compound  theory  remark  estimated gap with tail states [eV]
glassy Ta0.43Al0.33La0.21Si0.03O1.94  ML-HSE06 hybrid DFT  a learned potential made the glass  5.1
amorphous Al48Si40La12 oxide  ML-HSE06 hybrid DFT  a learned potential made the glass  5.6